Every entry in this file is a machine-learned estimate of what the listed functional would return, not a calculated or measured result. Some random noise has been added.

According to surrogate HSE06, the pair dissociation energy (energy needed to split the neutral pair into isolated neutral defects) for Sb on the O sublattice with one W atom in an interstitial position as its nearest neighbour in θ-Al2O3 equals about 3.8 eV.
For Al3Sc(111) on Ti-ended aluminium diboride-type TiB2(0001) with N impurities at 9.7e14 cm⁻² where the two meet (remark: not checked against measurements), the relaxed interfacial work of separation at the surrogate r2SCAN level of theory is 3.3 J/m².
For substitutional Cr on the Mo site with substitutional Nb on the Mo site as its nearest neighbour in MoS2 (P63/mmc) (remark: all defects neutral), the surrogate HSE06 pairwise binding energy is about 0.44 eV.
The surrogate HSE06 value of the incremental interstitial binding energy for the complex formed when the Ag_i defect joins a vacancy with four B on neighbouring lattice sites in germanium (remark: all defects neutral) is 3.0 eV.
With exchange and correlation described by surrogate r2SCAN, the relaxed interfacial work of separation for Zn(0001) bonded to Ta2C(01-12) (anti-CdI2 structure) with O at a dose of 3.3e14 cm^-2 in between (remark: not checked against measurements) is 1.6 J/m2.
At the surrogate r2SCAN level, the interface segregation energy (lowest-energy interface site minus semiconductor bulk site) for Sb occupying one Si site placed at the Lu-on-Si(110) interface (remark: an idealized interface) is -1.26 eV.
At the surrogate r2SCAN level, the segregation energy (minimum dopant energy over interface sites minus its energy within the semiconductor) for a substitutional Ga atom at an interface site in the Ta5B6/Si(110) stack (remark: an idealized interface) is -0.7 eV.
The surrogate r2SCAN data give the dopant segregation energy (positive if the dopant prefers the semiconductor interior to every interface site) for a single Nb interstitial placed at the Cd-on-SiGe(001) interface (remark: an idealized interface) as -0.7 eV.
The surrogate HSE06 binding energy for a complex of Te at a site normally held by O and a single N interstitial at nearest-neighbour separation in SrTiO3 (I4/mcm) (remark: all defects neutral) is 0.4 eV.
Within the surrogate HSE06 approximation, the binding energy (separated minus paired, all defects neutral) for a pair of adjacent defects in β-Ga2O3 comprising N at an interstitial site and Li substituting for Ga takes the value 3.3 eV.
Property: pair stabilization energy (energy saved by combining two neutral defects into a neutral complex); system: one Te atom in place of a host Se atom in the first coordination shell of an added Zr atom on top of the layer in monolayer WSe2; surrogate HSE06 value: 0.29 eV.
Property: complex binding energy (sum of the two neutral formation energies minus that of the neutral pair); system: Au substituting for In and Ba occupying one In site in adjacent positions in the bixbyite In2O3 lattice; surrogate HSE06 value: 0.3 eV.
With exchange and correlation described by surrogate r2SCAN+rVV10, the relaxed work of separation for molybdite-type MoO3(100) coated with Cu(111), with an amount of Cl equivalent to 0.20 ML at the boundary (remark: this method failed a lab check: a work of adhesion's change between two substrates) is 0.5 J/m².
